Estimates, from a fitted model

# ML-estimated Young's modulus [GPa]; ML-estimated enthalpy of formation ΔH_f [eV atom⁻¹]; ML-estimated bulk modulus [GPa]; ML-estimated volume per atom [Å³]
Co$_{1.002}$Si$_{0.974}$Al$_{0.0048}$N$_{0.0192}$ 290 -0.47 211 11.04
TaDy$_2$S$_8$P 60 -1.4 52 22.1
CuH$_6$N$_2$Cl 26 -0.41 20.3 10.46
Hf0.07Ti0.93 (P63/mmc) 120 -0.03 104 17.93
Sn3Se5 40 -0.43 33.3 26.1
Ta$_{0.93}$V$_{0.07}$C 513 -0.71 344 10.94
HfZrTiNbVC$_5$ 430 -0.8 243 11.32
SrMn$_2$Ge$_4$O$_{11}$ 120 -2.2 110 12.62